MgNi2Te(100) surface (Cmcm) was studied in ML-r²SCAN, where its work function equals 4.10 eV. The (010) surface of Ti3In6NiGe4C (Cm) was studied in ML-r²SCAN, where its work function equals 4.25 eV.